Output of a DFT surrogate for known or invented materials (not calculations).

Compound & Space group & System & Method & Remark & Result \\
\hline
monoclinic LaAsO & P2$_{1}$/m, monoclinic & neutral La monovacancy (V$_{La}$), lanthanum-rich environment & ML-r2SCAN & - & ΔE$_{f}$ 7.10 eV \\
amorphous silicon yttrium oxynitride (Si$_{0.6}$Y$_{0.4}$O$_{0.826}$N$_{0.649}$) & - & - & ML-r2SCAN & a learned potential made the glass & ε$_{s}$ 12.4 \\
Ca4P6O19 & P-1 & S on O's site & ML-HSE06 & further charges may be stable & (+/0) charge transition level above the VBM 1.36 eV \\
orthorhombic SrIn$_{2}$GeO$_{6}$ & Fdd2, orthorhombic & - & ML-r2SCAN+D4 & - & G-modulus 47.6 GPa \\
hexagonal BTa$_{7}$O$_{19}$ & P-6c2, hexagonal & - & ML-r2SCAN & - & ε$_{s}$ 32.3 \\
tetragonal Rb$_{3}$InSe$_{4}$ (rubidium indium selenide) & I-42m, tetragonal & temperature: 300 & ML-r2SCAN+rVV10 & - & Tr(κ$_{L}$)/3 of the isotopically pure material at room temperature (BTE, r2SCAN functional) 0.44 W m-1 K-1 \\
amorphous silicon zirconium boron aluminum oxynitride (Si$_{0.45}$Zr$_{0.23}$B$_{0.18}$Al$_{0.14}$O$_{1.141}$N$_{0.466}$) & - & - & ML-r2SCAN & a learned potential made the glass & ε$_{s}$ 9.0 \\
wurtz-stannite Cu$_{2}$MgSiSe$_{4}$ & - & Al dopant on a Mg site (Al$_{Mg}$), growth conditions most conducive to defect formation & ML-r2SCAN with HSE06 band edges & further charges may be stable & formation energy ΔE$_{f}$ with the Fermi level at the center of the bandgap 0.97 eV \\
trigonal MgNi$_{3}$O$_{4}$ (magnesium nickel oxide) & P-3m1, trigonal & (01-12)-oriented surface & ML-r2SCAN & - & IP 4.62 eV \\
monoclinic LaAgGeSe$_{3}$ & P2$_{1}$/m, monoclinic & - & ML-r2SCAN+rVV10 & without LO-TO splitting & highest phonon wavenumber at q = 0 (without LO–TO splitting) 188 cm-1 \\
triclinic Li$_{4}$Ta$_{2}$O$_{7}$ (lithium tantalum oxide) & P-1, triclinic & - & ML-HSE06, on the structure from r2SCAN & - & high-frequency dielectric constant (HSE06) 3.36 \\
cobalt(0001) on top of calcite-structured magnesium carbonate (10−14) & - & - & ML-r2SCAN+rVV10 & this method failed a lab check & interfacial cleavage energy 0.58 J m⁻² \\